Estimates for ideal, clean interfaces

Compound & Method & Work of separation [J/m2] \\
\hline
hexagonal CaP (10-10) covered by rhombohedral KErTe$_2$ (10-14) & ML-estimated r²SCAN+rVV10 & 0.93 \\
P4/mmm TiAl(001) on I4/m Hf5Te4(110) & ML-estimated r²SCAN+rVV10 & 2.34 \\